Machine-learning estimates, not calculations

| formula | theory | remark | work of separation [J m-2] |
|---|---|---|---|
| barium orthoplumbate (112) with a Cd2GeAs4(100) overlayer | ML-predicted r²SCAN+rVV10 | - | 1.3 |
| PdCoO2(0001) with a hexagonal niobium nitride (10-12) overlayer | ML-predicted r²SCAN+rVV10 | - | 4.8 |
| niobium carbide (100) with a titanium monosilicide (210) overlayer | ML-predicted r²SCAN+rVV10 | - | 1.9 |
| magnesium silicide (110) with a thorium(IV) phosphide (110) overlayer | ML-predicted r²SCAN+rVV10 | - | 1.5 |
| K(110) on NbSi2(11−21) (C40 structure) | ML-predicted r²SCAN+rVV10 | this method has passed no lab check, and failed one on pairs that react | 1 |
| PdGa(110) with a niobium-germanium(100) overlayer | ML-predicted r²SCAN+rVV10 | - | 3.4 |
| I4/mmm TiH2(101) on Fd-3m NdMg2(111) | ML-predicted r²SCAN+rVV10 | - | 1.8 |
| BaMg2P2(0001) with an indium(110) overlayer | ML-predicted r²SCAN+rVV10 | this method failed a lab check: work of separation | 0.7 |
| thallium(0001) on rutile-structured osmium dioxide (110) | ML-predicted r²SCAN+rVV10 | this method has passed no lab check, and failed one on pairs that react | 1.4 |
| Ru5Si3(110) with a NdPt2(100) overlayer | ML-predicted r²SCAN+rVV10 | - | 3.7 |
| Ir(111) on CdF2(111) (fluorite structure) | ML-predicted r²SCAN+rVV10 | this method failed a lab check: a work of adhesion's change between two substrates | 0.8 |
| iron diphosphide (010) with a bismuth(01-12) overlayer | ML-predicted r²SCAN+rVV10 | this method failed a lab check: work of separation | 1.2 |